BeCdSe2 (I-42d, #122), selenium on the cadmium site (Se_Cd) / ML-DD-RSH-CAM (remark: further charges may be stable) / (-/0) CTL above the VBM 2.16 eV
Co3Tl3As2O9 (Cm, #8) / ML-r2SCAN+rVV10 / formation energy -1.22 eV/atom
zirconia with a NiSc overlayer / ML-r²SCAN (remark: a learned potential made the glass; this method failed a lab check) / gate electrode EWF 3.62 eV
amorphous zirconium titanium hafnium oxide (Zr0.5Ti0.43Hf0.07O2) / ML-r²SCAN (remark: a learned potential made the glass) / total dielectric constant (electronic + ionic) 25.7
TeO2 (1 1 0) surface (C2/c, #15), from the bulk band edges / ML-HSE / ionisation energy 6.22 eV
Ir3Ni5 (Fddd, #70) / ML-r²SCAN / resistivity ρ at 300 K 23.9 μΩ-cm
FeYPO (P-62c, #190) / ML-r²SCAN (remark: without LO-TO splitting) / maximum zone-center phonon frequency (no LO-TO splitting) 530 cm⁻¹
LiCuO2 (C2/m) / ML-r²SCAN / static k value 13.3
Ta4NaCl8 (Cm, #8) / ML-r²SCAN / predicted energy gap 0.72 eV
alumina with a RuOs overlayer / ML-r²SCAN (remark: a learned potential made the glass) / unrelaxed work of adhesion 1.69 J/m2
Ta9Ge2Sb (11-20) surface (P-3c1, #165) / ML-r²SCAN / surface energy 2.11 J/m2
TiSnSr2O6 (1 0 0) surface (I4/m, #87) / ML-r²SCAN / surface energy 1.30 J/m2
tantalum diboride/zinc oxide (10-10) metal-semiconductor junction / ML-r2SCAN with HSE06 band edges (remark: this method failed a lab check) / barrier height Φ_Bn -0.16 eV
Pd2Mg5Sc (Immm, #71) / ML-r²SCAN / free-carrier plasma frequency 5.18 eV
schafarzikite-type MnSb2O4 (1 1 0) surface / ML-r²SCAN / ionisation energy 4.78 eV
amorphous Sb18Ge15Te61S6 / an ML model of a learned potential / density 5.53 g/cm^3
BiIn12Sb4Te7 (2 1 1) surface (P4_2/mmc, #131) / ML-RPBE / RPBE adsorption energy of H 0.20 eV
cubic PdCu3(100)/cubic strontium oxide (100) interface / ML-r2SCAN+rVV10 (remark: this method failed a lab check) / work of separation 1.07 J/m2
Au2Zn3O6 (Cccm, #66), at T = 300 K / ML-r²SCAN / isotopically pure κ_ph 6.6 W/m-K
bcc lithium(110)/orthorhombic barium titanate (010) interface / ML-r2SCAN+rVV10 (remark: this method failed a lab check) / work of separation 1.76 J/m2
IrN2 (P2/c), (011) surface / ML-r²SCAN / electron work function 4.84 eV
In6Zn2BaTe12 (0001) surface (R-3m, #166) / ML-r²SCAN / surface energy 0.11 J/m2
La2AlGa4NiRu2 (I-4m2) / ML-r²SCAN / free-carrier plasma frequency 3.61 eV
Cu2CaO4 (I4_1/a, #88), iron replacing copper (Fe_Cu) / ML-HSE (remark: further charges may be stable) / (0/+) CTL above the VBM 1.29 eV
Cd2NbSbO7 (P4122), (110) surface / ML-r²SCAN / surface energy 1.26 J/m2
amorphous Sc67B24Y9 oxide / ML-r²SCAN (remark: a learned potential made the glass) / total dielectric constant (electronic + ionic) 15.8
amorphous La43W29Ta28 oxide / ML-r2SCAN+rVV10 (remark: a learned potential made the glass) / density 6.73 g/cm^3
FeTbSi (1 1 0) surface (I4_1md, #109) / ML-RPBE / RPBE adsorption energy of H -0.75 eV
orthorhombic Ru5Si3(010) contact to rhombohedral Te4O9(0001) / ML-r2SCAN+rVV10 with HSE06 band edges (remark: this method failed a lab check) / barrier height Φ_Bn 0.74 eV
Al3RbGeSb2 (P3m1, #156) / ML-DD-RSH-CAM with spin-orbit coupling / predicted energy gap 0.74 eV
amorphous SiWTeOx (Si:W:Te = 69:18:13) / ML-r2SCAN+rVV10 (remark: a learned potential made the glass) / energy of formation from the elements -2.56 eV/atom
LaPb2NaCl8 (P2/m, #10) / ML-HSE / predicted energy gap 4.54 eV